Machine-learning estimates, not calculations

Calculations on the WB(001) [I4₁/amd]/CuCl(110) [F4̄3m] interface with estimated r²SCAN+rVV10 (remark: this method failed a lab check: work of separation) yield an ideal work of separation of 1.42 J/m2. With estimated r²SCAN+rVV10, we obtain for the CoPt(001) [P4/mmm]/CoSi(110) [P2₁3] interface an ideal work of separation of 3.93 J/m2. With estimated r²SCAN+rVV10, we obtain for P42/nmc HfO2(100) on R-3c Ga2O3(01-12) an ideal work of separation of 2.15 J/m2. Calculations on the TiC(100) [Fm3̄m]/Sr₃Ti₂O₇(001) [I4/mmm] interface with estimated r²SCAN+rVV10 (remark: this method failed a lab check: work of separation) yield an ideal work of separation of 0.78 J/m2. Calculations on Pbcn Mo2C(111) on Cmcm CaSO4(010) with estimated r²SCAN+rVV10 (remark: this method failed a lab check: work of separation) yield an ideal work of separation of 0.69 J/m2. With estimated r²SCAN+rVV10, we obtain for the Cu₃Al(001) [Pmmn]/Cs₂PtC₂(101̄0) [P3̄m1] interface (remark: this method failed a lab check: work of separation) an ideal work of separation of 0.64 J/m2. With estimated r²SCAN+rVV10, we obtain for Pnma Cs2S(100) on I41/a SrZnF4(001) an ideal work of separation of 0.33 J/m2. Calculations on the LaPb₃(110) [Pm3̄m]/Nb₃Al₂C(100) [P4₁32] interface with estimated r²SCAN+rVV10 yield an ideal work of separation of 2.03 J/m2. With estimated r²SCAN+rVV10, we obtain for the Pt(100) [Fm3̄m]/MnIr(110) [P4/mmm] interface an ideal work of separation of 5.24 J/m2. Calculations on Fm-3m Co2MnGa(100) on P42/nmc HgI2(001) with estimated r²SCAN+rVV10 (remark: this method failed a lab check: work of separation) yield an ideal work of separation of 1.3 J/m2. Calculations on the Pt₂Te₃(0001) [R3̄m]/ScPd₃(110) [Pm3̄m] interface with estimated r²SCAN+rVV10 yield an ideal work of separation of 1.73 J/m2. Calculations on the WSi₂(001) [I4/mmm]/MoS₂(0001) [P6₃/mmc] interface with estimated r²SCAN+rVV10 (remark: this method failed a lab check: work of separation) yield an ideal work of separation of 0.55 J/m2.